# Approximate values from a learned model for possibly hypothetical materials (not calculations)

Q: What does ML-r²SCAN give for the (111) surface plane of gallium gold nitride (Ga3AuN) [Pm-3m, #221]?
A: The work function is 4.73 eV.

Task: estimate the ML-r2SCAN with HSE06 band edges result for a RhGe/CdTe(110) Schottky contact (remark: this method failed a lab check).
Answer: electron barrier 0.23 eV